Machine-learning estimates for real and hypothetical materials.

Within ML-r2SCAN, Sr16Sc24O49Se3 in F-43m is found to have a crystal binding energy relative to isolated atoms of 6.50 eV per atom.